Predictions of a model fitted to DFT:

ML-r²SCAN run on Mg₄Rh₃Zn (space group I4/mmm) finished: Poisson ratio = 0.278
ML-r2SCAN+U run on BaZnNiF₆ (space group Cc) finished: distance to the next valence band of its spin = 0.002 eV
ML-r2SCAN+rVV10 run on Mo(110) on V-ended V2AlC(0001) (211 MAX structure) (remark: this method failed a lab check) finished: contact angle = 46 degrees
ML-r2SCAN+rVV10 run on Li₂Sr₃Ge₂Te₆ (space group R3̄m) finished: volume = 30.5 Å³ per atom